ML-HSE06 predicts that As3CdCsK5 (P-1) has a below-bandgap Fresnel reflectance of 0.164.
ML-HSE06 predicts that F18Ga3TlY2 (I222) has a below-bandgap Fresnel reflectance of 0.0390.
ML-HSE06 predicts that Ca2Lu10Ni3O20 (P-1) has a below-bandgap Fresnel reflectance of 0.105.
ML-HSE06 predicts that Na2O4RbV (I-42m) has a below-bandgap Fresnel reflectance of 0.0570.